Estimates, from a fitted model

Columns: ML-estimated band gap [eV]; ML-estimated polycrystalline shear modulus [GPa]
Be0.9Co0.1O | 4.72 120
SiO1.9N0.1 | 7.78 46
AgAl0.7In0.3Te2 | 1.75 16
AuSe3O9Br0.9Cl2.1 | 2.33 9
BaCa3Mg2As4 | 1.51 31
Gd2(WO4)3 | 4.44 34
HfZnO3 (No. 148) | 5.44 63
thulium bromide | 5.11 9
SiMoO5 | 2.88 44
RbYbCdS3 | 2.67 18
LiMg2ScO4 | 6.33 100
Zn0.92Fe0.08SiGaN3 (No. 186) | 3.72 110
Rb2PtI5.4Br0.6 | 1.24 6.4
EuZrO0.18S2.82 | 1.20 38
CsYb0.6Lu0.4F3 | 1.98 23
Ba2FeBi0.25In0.75S5 | 1.33 21